# Surrogate-model predictions for real and hypothetical materials (not calculations)

When monolayer SnS on W(111) is calculated with ML-r2SCAN+rVV10, the unrelaxed work of separation is 4.13 J/m².

When NbN(100)/1L-PbI₂ is calculated with ML-r2SCAN+rVV10, the unrelaxed work of separation is 1.02 J/m².

We ran ML-r2SCAN+rVV10 on Sb(011̄2)/1L-MoSSe (S side down) and found that its unrelaxed work of separation is 0.37 J/m².

We ran ML-r2SCAN+rVV10 on graphite/1L-BiOI and found that its unrelaxed work of separation is 0.26 J/m².

We ran ML-r2SCAN+rVV10 on Pt(111)/1L-MoSi₂N₄ and found that its unrelaxed work of separation is 0.55 J/m².

We ran ML-r2SCAN+rVV10 on NiSi₂(110)/1L-α-In₂Se₃ (tetrahedral In down) and found that its unrelaxed work of separation is 0.33 J/m².

When TaN(100)/1L-HfSe₂ is calculated with ML-r2SCAN+rVV10, the unrelaxed work of separation is 1.52 J/m².

When monolayer SnS2 on ZrSiSe is calculated with ML-r2SCAN+rVV10, the unrelaxed work of separation is 0.23 J/m².

When PtTe/1L-ZrS₂ is calculated with ML-r2SCAN+rVV10, the unrelaxed work of separation is 0.29 J/m².

We ran ML-r2SCAN+rVV10 on ZrSiTe/1L-ZrSe₂ and found that its unrelaxed work of separation is 0.27 J/m².

When Cu(111)/1L-ZrS₃ is calculated with ML-r2SCAN+rVV10, the unrelaxed work of separation is 1.50 J/m².

We ran ML-r2SCAN+rVV10 on Bi(0001)/1L-SnS and found that its unrelaxed work of separation is 0.38 J/m².

We ran ML-r2SCAN+rVV10 on CoSi₂(111)/1L-MoSSe (S side down) and found that its unrelaxed work of separation is 0.41 J/m².

We ran ML-r2SCAN+rVV10 on ZrC(100)/1L-SnSe₂ and found that its unrelaxed work of separation is 0.89 J/m².

We ran ML-r2SCAN+rVV10 on Sn(101)/1L-WSSe (Se side down) and found that its unrelaxed work of separation is 0.36 J/m².

We ran ML-r2SCAN+rVV10 on Ni(100)/1L-α-In₂Se₃ (tetrahedral In down) and found that its unrelaxed work of separation is 3.63 J/m².

When monolayer BiOI on Os(0001) is calculated with ML-r2SCAN+rVV10, the unrelaxed work of separation is 0.67 J/m².

When In(101)/1L-PtSe₂ is calculated with ML-r2SCAN+rVV10, the unrelaxed work of separation is 0.56 J/m².

When monolayer WS2 on Cu(100) is calculated with ML-r2SCAN+rVV10, the unrelaxed work of separation is 0.95 J/m².

When IrO₂(110)/1L-PtTe₂ is calculated with ML-r2SCAN+rVV10, the unrelaxed work of separation is 1.19 J/m².

When TiN(100)/1L-MoSSe (S side down) is calculated with ML-r2SCAN+rVV10, the unrelaxed work of separation is 0.82 J/m².

We ran ML-r2SCAN+rVV10 on PdBi₂/1L-BiOI and found that its unrelaxed work of separation is 0.29 J/m².

We ran ML-r2SCAN+rVV10 on monolayer MoTe2 on AuIn2(111) and found that its unrelaxed work of separation is 0.46 J/m².

When ZrSiSe/1L-PdS₂ is calculated with ML-r2SCAN+rVV10, the unrelaxed work of separation is 0.28 J/m².